Surrogate-model predictions

Ge on Ca's site next to N on F's site in CaF2 [Fm-3m] was studied in estimated HSE06 (remark: shallow levels aren't counted), where its (4+/3+) CTL above the VBM equals 1.56 eV. The Fe–Ge complex (FeAl–GeAl) in alpha-aluminium oxide [R3̄c] was studied in surrogate HSE06, where its pair binding energy for Fe_Al•• + Ge_Al• → (Fe_Al–Ge_Al)••• (isolated defects minus complex) equals -0.96 eV. Within surrogate HSE06, the Ga–S complex (GaC–SC) in 4H-carborundum is found to have a pair binding energy for Ga_C′ + S_C•• → (Ga_C–S_C)• (isolated defects minus complex) of 0.92 eV. The As–Fe complex (As_N–Feᵢ) in wurtzite gallium(III) nitride [P6₃mc] was studied in ML-HSE06, where its pair binding energy for Fermi level at the conduction band minimum (isolated defects minus complex) equals 0.25 eV. The S–vacancy complex (SN–VSi) in sinoite (disilicon dinitride oxide) was studied in ML-estimated HSE06, where its pair binding energy for S_N• + Va_Si× → (S_N–Va_Si)• (isolated defects minus complex) equals 3.03 eV. The Hf–N complex (Hf_In–Nᵢ) in bixbyite indium sesquioxide [Ia3̄] was studied in ML-estimated HSE06, where its pair binding energy for neutral pair from neutral constituents (isolated defects minus complex) equals 1.33 eV. Within surrogate HSE06, the H–N complex (Hᵢ–Nᵢ) in wurtzite aluminium nitride [P6₃mc] is found to have a pair binding energy for Hᵢ′ + Nᵢ′ → (Hᵢ–Nᵢ)′′ (isolated defects minus complex) of 0.43 eV. The C–Na complex (CO–NaHf) in monoclinic hafnium dioxide [P2₁/c] was studied in ML-HSE06, where its pair binding energy for Fermi level at the conduction band minimum (isolated defects minus complex) equals -2.05 eV.